Surrogate-model predictions for real and hypothetical materials

C₈H₂₀Br₄N₂Bi (P2₁/c, monoclinic); ML-r²SCAN + SOC; k-linear conduction-band spin-splitting coefficient: 0.0000 eV Å
Ca₇SCl₁₂ (R3̄, rhombohedral); ML-r²SCAN + SOC; k-linear conduction-band spin-splitting coefficient: 0.0000 eV Å
Cs2AsS5 (P-1); ML-r²SCAN + SOC; k-linear conduction-band spin-splitting coefficient: 0.0000 eV Å
C₁₀H₈HgI₂N₂Mo₂ (C2/c, monoclinic); ML-r²SCAN + SOC; k-linear conduction-band spin-splitting coefficient: 0.0000 eV Å